1. amorphous Ge53Te20Se27: ML-r2SCAN+rVV10 (remark: a learned potential made the glass) density 5.13 g/cm³
2. Zr2VN2 (zirconium vanadium nitride) (space group C2/m, no. 12), (2 0 -1) slab: ML-r²SCAN work function 2.84 eV
3. Mg4MnSe5 (magnesium manganese selenide) (space group I-4, no. 82): ML-HSE electronic permittivity 4.40
4. Al(SO4)Br (space group C2/c, no. 15): ML-r²SCAN static dielectric constant 6.22
5. Ca2AlN3 (space group P-1): ML-r²SCAN hole mass 1.47 m_e
6. BaMgOTe (space group P63mc): ML-r2SCAN+rVV10 bulk modulus 45.5 GPa
7. (2 0 -3) C12H20O2 surface (space group P21, no. 4): ML-r2SCAN+rVV10 ionization potential 5.38 eV
8. HfCa2CoRh2Ga3 (space group Amm2): ML-r²SCAN plasma frequency 2.65 eV
9. Sr3Y3AuS8 (space group R-3m): ML-HSE predicted band gap 1.59 eV
10. SrMg(100)/InP(110) interface: ML-r2SCAN+rVV10 (remark: this method failed a lab check) work of separation 1.70 J/m²
11. amorphous In36Sn29Sb22Si13 oxide: ML-r2SCAN+rVV10 (remark: a learned potential made the glass) Young's modulus 104 GPa
12. Li3C2Br (space group Cm, no. 8): ML-r2SCAN+D4 formation energy -0.61 eV per atom
13. CsMo3Te3 (cesium molybdenum telluride) (space group P63/m, no. 176), (41-50) slab: ML-r2SCAN+rVV10 work function 3.34 eV
14. Sc2(TeO3)2(TeO4) (space group P21/c): ML-r²SCAN (remark: without LO-TO splitting) highest zone-center phonon frequency 836 cm⁻¹
15. KSmGeS4 (space group P21), at 300 K: ML-r2SCAN+rVV10 isotopically pure lattice thermal conductivity 1.03 W/(m K)
16. HgIn4Te3 (space group P21/m): ML-r²SCAN resistivity at 300 K 105 μΩ cm